Machine-learning estimates for known or invented materials (not first-principles results)

- ZrOSe (P4/nmm): ML-r2SCAN+rVV10 m_h* 0.53 m0
- Al₄Cr₂Co₃Te₃O₂₂ (P1): ML-r2SCAN+U m_h* 10.6 m0
- B₁₄H₁₃N₅Te₅ (P-1): ML-r2SCAN+rVV10 m_h* 1.40 m0
- EuGe₂Cl₆ (R-3m): ML-r2SCAN+rVV10 m_h* 31.2 m0